Estimated by a model fitted to DFT

| Crystal | Functional | Remark | Work of interfacial separation [J/m^2] |
|---|---|---|---|
| cubic FeRh (100) on trigonal La₂O₃ (011̄1) | ML-predicted r²SCAN+rVV10 | this method failed a lab check: work of separation | 1.83 |